# Values estimated by a neural network for materials that may not exist (not first-principles results)

We ran ML-DFT (r2SCAN) on a pair of Ta_Sn and Sn_Ta antisite defects in Ta3CrNi3Sn3Pd4 (R3) (charge: 0) and found that its formation energy of a close antisite pair is 1.1 eV. When Al and Fe on each other's sites in FeAl2Sb3 (P3m1) (charge: 0) is calculated with ML-r2SCAN+rVV10, the formation energy of a close antisite pair is 0.1 eV. We ran ML-DFT (r2SCAN) on a pair of Sb_Bi and Bi_Sb antisite defects in BiSbSiO6 (P312) (charge: 0) and found that its formation energy of a close antisite pair is 2.9 eV. When Cu and Al on each other's sites in La2Ho2Al3CuNi2 (C2/m) (charge: 0) is calculated with ML-DFT (r2SCAN), the formation energy of a close antisite pair is 0.2 eV. We ran ML-DFT (r2SCAN) on a pair of Cu_Rh and Rh_Cu antisite defects in Y3Rh8Cu (R3m) (charge: 0) and found that its formation energy of a close antisite pair is -0.1 eV. We ran ML-DFT (r2SCAN) on a pair of Mg_Rh and Rh_Mg antisite defects in Mg3Rh3In2 (Pmmm) (charge: 0) and found that its formation energy of a close antisite pair is 1.2 eV. When Cd and Ge on each other's sites in CdGeAs2 (I-42d) (charge: 0) is calculated with ML-r2SCAN+rVV10, the formation energy of a close antisite pair is 1.3 eV. When a pair of Sr_Ti and Ti_Sr antisite defects in SrTiO3 (P21/c) (charge: 0) is calculated with ML-DFT (r2SCAN), the formation energy of a close antisite pair is 3.5 eV. When a pair of Co_La and La_Co antisite defects in La12Co5Sb (Immm) (charge: 0) is calculated with ML-DFT (r2SCAN), the formation energy of a close antisite pair is 2.8 eV. When a pair of Zn_Sr and Sr_Zn antisite defects in SrCaZn2 (Pmc21) (charge: 0) is calculated with ML-DFT (r2SCAN), the formation energy of a close antisite pair is 1.9 eV. We ran ML-DFT (r2SCAN) on C and N on each other's sites in MgHC8N3 (C2/m) (charge: 0) and found that its formation energy of a close antisite pair is 1.2 eV. When a pair of Al_Zn and Zn_Al antisite defects in Ti3ZnAl (C2/m) (charge: 0) is calculated with ML-DFT (r2SCAN), the formation energy of a close antisite pair is 0.0 eV.